These calculated values have been blurred a little, so none is exact.

The approximate r2SCAN functional places the binding energy E_b (positive if bound) for S_O^{0} + V_O^{2+} ⇌ (S_O-V_O)^{2+} for the V_O–S_O pair in monoclinic Ga2O3 at about 0.61 eV.
In approximate HSE06, the binding energy E_b (positive if bound) for Fermi level at the conduction band minimum associated with the V_N–Li_Al pair in AlN is 0.23 eV.
For the Y_Ti–F_O pair in anatase TiO2, we find the approximate HSE06 binding energy E_b (positive if bound) for F_O^{1+} + Y_Ti^{1-} ⇌ (F_O-Y_Ti)^{0} to be 1.16 eV.
Method: approximate HSE06; property: binding energy E_b (positive if bound) for C_Si^{0} + C_Si^{0} + h⁺ ⇌ (C_Si-C_Si)^{1+}; structure: the C_Si–C_Si pair in 4H-SiC; value: 0.0 eV.
For the S_As–Cu_Ga pair in GaAs, the binding energy E_b (positive if bound) for Fermi level at the valence band maximum at the approximate HSE06 level of theory is about 0.15 eV.
In the approximate PBE0 description of the Y_Zr–Ca_Zr pair in monoclinic ZrO2 (P21/c, no. 14), the binding energy E_b (positive if bound) for Ca_Zr^{2-} + Y_Zr^{1-} ⇌ (Ca_Zr-Y_Zr)^{3-} is about -0.4 eV.
What does approximate HSE06 give for the binding energy E_b (positive if bound) for N_O^{1-} + V_O^{1+} ⇌ (N_O-V_O)^{0} of the V_O–N_O pair in MgO? 0.78 eV.
